Wherever a method is named below, the value is a machine-learned estimate of what it would give, not a calculation or measurement. Some random noise has been added.

Turning to Te on a host lattice site at the buried interface of PdGa<sub>5</sub>-covered Si(001) (remark: an idealized interface), the surrogate r2SCAN meta-GGA segregation energy amounts to -2.1 eV.
The value we adopt for the surrogate r2SCAN meta-GGA interface segregation energy of the Co interstitial sitting between the LaSi film and the Ge(001) surface (remark: an idealized interface) is about -1.9 eV.
Going by surrogate r2SCAN meta-GGA, the dopant segregation energy (positive if the dopant prefers the semiconductor interior to every interface site) for substitutional Sb on the Si site at the interface of Nb (bcc) on SiGe(001) (remark: an idealized interface) should be -1.46 eV.
Applied to a single Sn atom replacing Si at the boundary between Si(111) and a film of Ca<sub>2</sub>N (remark: an idealized interface), surrogate r2SCAN meta-GGA gives the interface segregation energy (referenced to the dopant inside the semiconductor, negative if the best interface site attracts it) as -0.2 eV.
The surrogate r2SCAN meta-GGA data give the minimum segregation energy (interface minus semiconductor interior, at the most favourable site) for an interface between TaB<sub>2</sub> and Si(001) containing one C atom in place of a host Si atom (remark: an idealized interface) as -0.09 eV.
Surrogate r2SCAN meta-GGA | Sn occupying one Ge site at the junction of La<sub>5</sub>Si<sub>3</sub> and Ge(001) (remark: an idealized interface) | energy of segregation (dopant at the optimal interface site minus dopant in the semiconductor) | -0.27 eV
Next is the Li_i defect at an interface site in the OsB<sub>2</sub> (relaxed from COD 1510804)/Ge(001) stack (remark: an idealized interface), where surrogate r2SCAN meta-GGA puts the interface segregation energy (lowest-energy interface site minus semiconductor bulk site) at -0.57 eV.
The segregation energy (dopant energy at the best interface site minus that inside the semiconductor) that surrogate r2SCAN meta-GGA assigns to Zn on a host lattice site at the interface of Si(111) with an overlayer of Mo<sub>8</sub>P<sub>5</sub> (remark: an idealized interface) is about -1.4 eV.
The predicted best-site segregation energy (interface minus semiconductor interior) for the Cl_i defect at the junction of ScGe and Si(001) (remark: an idealized interface), using surrogate r2SCAN meta-GGA, is about -4.1 eV.
